Machine-learning estimates, not calculations

* VRh$_{3}$(111) (Pm$\bar{3}$m) grown on MoO$_{3}$(100) (Pnma): estimated r2SCAN+rVV10 (remark: this method failed a lab check: work of separation) work of separation 1.41 J/m2
* F-43m BP(110) on Pm-3m Na3OCl(110): estimated r2SCAN+rVV10 work of separation 0.56 J/m2
* Zr(0001) on NiSi(111) (MnP structure): estimated r2SCAN+rVV10 (remark: this method has passed no lab check, and failed one on pairs that react) work of separation 4.26 J/m2
* WN(10$\bar{1}$0) (P$\bar{6}$m2) grown on CoSi$_{2}$(110) (Fm$\bar{3}$m): estimated r2SCAN+rVV10 work of separation 2.01 J/m2